amorphous Al–Mg–Si–B–O (22.2 at.% Al, 11.1 at.% Mg, 5.3 at.% Si, 2.5 at.% B and 58.8 at.% O) by ML-r²SCAN with HSE06's shift (remark: a learned potential made the glass; this method failed a lab check) → estimated Tauc gap 5.50 eV